compound & functional & remark & refractive index at 633 nm \\
\hline
amorphous Hf80Si14Cu6 oxide & ML-r²SCAN with HSE06's shift & a learned potential made the glass; this method failed a lab check & 2.013 \\